Machine-learning estimates, not calculations

{"formula": "tetragonal WSi2(110)/tetragonal Cu2CdSnS4(001)", "xc": "estimated r2SCAN+rVV10", "remark": "this method failed a lab check: work of separation", "work of separation [J/m²]": 1.5}
{"formula": "cubic LaPt2(110)/cubic Si(110)", "xc": "estimated r2SCAN+rVV10", "remark": "this method failed a lab check: work of separation", "work of separation [J/m²]": 2.98}
{"formula": "Mo2B(101)–Al3Sc(111) interface", "xc": "estimated r2SCAN+rVV10", "remark": "this method has passed no lab check, and failed one on pairs that react", "work of separation [J/m²]": 3.6}
{"formula": "fcc Ac(100)/hexagonal WSe2(0001)", "xc": "estimated r2SCAN+rVV10", "remark": "this method failed a lab check: work of separation", "work of separation [J/m²]": 0.99}
{"formula": "tetragonal Fe2B(001)/monoclinic Ta2Te3(20-1)", "xc": "estimated r2SCAN+rVV10", "work of separation [J/m²]": 1.27}
{"formula": "corundum-structured In2O3(11−20)–Sc(0001) interface", "xc": "estimated r2SCAN+rVV10", "remark": "this method failed a lab check: a work of adhesion's change between two substrates", "work of separation [J/m²]": 5.75}
{"formula": "orthorhombic PtSi(011)/monoclinic Pb2O3(10-2)", "xc": "estimated r2SCAN+rVV10", "remark": "this method failed a lab check: work of separation", "work of separation [J/m²]": 2.64}
{"formula": "NbB(010)–Hf(0001) interface", "xc": "estimated r2SCAN+rVV10", "remark": "this method has passed no lab check, and failed one on pairs that react", "work of separation [J/m²]": 4.27}
{"formula": "cubic CuBr(110)/cubic ZnS(110)", "xc": "estimated r2SCAN+rVV10", "work of separation [J/m²]": 0.79}
{"formula": "hexagonal Tm(0001)/β-BeO2H2(101)", "xc": "estimated r2SCAN+rVV10", "remark": "this method failed a lab check: work of separation", "work of separation [J/m²]": 1.21}
{"formula": "cubic CoSi(110)/rhombohedral RbTmO2(0001)", "xc": "estimated r2SCAN+rVV10", "remark": "this method failed a lab check: work of separation", "work of separation [J/m²]": 0.51}
{"formula": "rutile IrO2(101)/rosiaite-type PbSb2O6(11-20)", "xc": "estimated r2SCAN+rVV10", "remark": "this method failed a lab check: work of separation", "work of separation [J/m²]": 1.58}
{"formula": "orthorhombic CuTe(001)/cubic VN(100)", "xc": "estimated r2SCAN+rVV10", "work of separation [J/m²]": 0.63}
{"formula": "cubic SrHg(100)/cubic Ge(100)", "xc": "estimated r2SCAN+rVV10", "remark": "this method failed a lab check: work of separation", "work of separation [J/m²]": 2.71}
{"formula": "orthorhombic FeB(110)/cubic Cs2SnCl6(110)", "xc": "estimated r2SCAN+rVV10", "remark": "this method failed a lab check: work of separation", "work of separation [J/m²]": 0.41}
{"formula": "Li(110) on LaScO3(010) (orthorhombic perovskite structure)", "xc": "estimated r2SCAN+rVV10", "remark": "this method failed a lab check: a work of adhesion's change between two substrates", "work of separation [J/m²]": 1.91}
{"formula": "rutile IrO2(100)/cubic AlP(110)", "xc": "estimated r2SCAN+rVV10", "remark": "this method failed a lab check: work of separation", "work of separation [J/m²]": 2.6}
{"formula": "P-6m2 TaN(10-10) on Pnma SrZnO2(100)", "xc": "estimated r2SCAN+rVV10", "remark": "this method failed a lab check: work of separation", "work of separation [J/m²]": 1.05}
{"formula": "R-3c Al2O3(0001) on R-3m Ba2PCl(0001)", "xc": "estimated r2SCAN+rVV10", "work of separation [J/m²]": 0.73}
{"formula": "cubic SrPd2(110)/rhombohedral NaLuS2(10-14)", "xc": "estimated r2SCAN+rVV10", "remark": "this method failed a lab check: work of separation", "work of separation [J/m²]": 1.35}
{"formula": "P63/mmc SrAgP(10-10) on P-4m2 InGaAs2(100) [zincblende (110)]", "xc": "estimated r2SCAN+rVV10", "work of separation [J/m²]": 0.66}
{"formula": "trigonal GeO2(10-11)/tetragonal Ba4As2O(001)", "xc": "estimated r2SCAN+rVV10", "work of separation [J/m²]": 1.47}
{"formula": "cubic AlP(110)/antiperovskite K3OI(100)", "xc": "estimated r2SCAN+rVV10", "work of separation [J/m²]": 1.16}
{"formula": "orthorhombic BiInO3(010)/cuprite Cu2O(110)", "xc": "estimated r2SCAN+rVV10", "work of separation [J/m²]": 1.49}
{"formula": "hexagonal Mo2GaC(0001)/cubic HfB12(100)", "xc": "estimated r2SCAN+rVV10", "work of separation [J/m²]": 5.21}
{"formula": "γ′-Cu3Al(021)/tetragonal MgSiAs2(110)", "xc": "estimated r2SCAN+rVV10", "remark": "this method failed a lab check: work of separation", "work of separation [J/m²]": 1.63}
{"formula": "tetragonal FePt(001)/tetragonal ZrH2(101)", "xc": "estimated r2SCAN+rVV10", "work of separation [J/m²]": 3.77}
{"formula": "cubic ZrN(100)/monoclinic HfZrO4(001) [ferroelectric hafnia (100)]", "xc": "estimated r2SCAN+rVV10", "remark": "this method failed a lab check: work of separation", "work of separation [J/m²]": 2.18}
{"formula": "trigonal GeO2(10-10)/rhombohedral ZnSnF6(01-12)", "xc": "estimated r2SCAN+rVV10", "work of separation [J/m²]": 1.81}
{"formula": "rutile-structured TiO2(100)–Ba(110) interface", "xc": "estimated r2SCAN+rVV10", "remark": "this method failed a lab check: a work of adhesion's change between two substrates", "work of separation [J/m²]": 1.74}
{"formula": "cubic La(111)/fcc Co(110)", "xc": "estimated r2SCAN+rVV10", "work of separation [J/m²]": 3.74}
{"formula": "tetragonal TaO2(110)/fcc Al(100)", "xc": "estimated r2SCAN+rVV10", "work of separation [J/m²]": 1.77}